Task: estimate the ML-r2SCAN, against HSE06's band edges result for Cl at an interstitial site in monoclinic ZrSi2O6 [C2/c, no. 15].
Answer: defect's deepest level, from the nearer band edge 2.6 eV

Task: estimate the ML-DFT-r2SCAN result for RaZr2F10 [P63/mmc].
Answer: predicted least direct gap slope with log volume -2.0 eV

Q: What does ML-DFT-r2SCAN give for Na2BSO4F3 [P-1]?
A: The elastic constant (C13) is 21 GPa.

Task: estimate the ML-r2SCAN+rVV10 result for cubic Ba6Ge2OS [Fm-3m, no. 225].
Answer: states at Fermi level 0.020 per eV per atom

Task: estimate the ML-DFT-r2SCAN result for Ta2PtIn3 [C2].
Answer: Young's modulus 150 GPa

Task: estimate the ML-DFT-r2SCAN result for orthorhombic Mg5InAl2 [Cmcm, no. 63].
Answer: highest plasma frequency 6.6 eV

Q: What does ML-r2SCAN+U and PBEsol+U give for triclinic La5Hf4O16 [P1, no. 1]?
A: The largest longitudinal d is 11 pC/N.

Task: estimate the ML-DFT-r2SCAN result for hexagonal NdSiSb [P63/mmc, no. 194].
Answer: permittivity at 633 nm (ε1) 1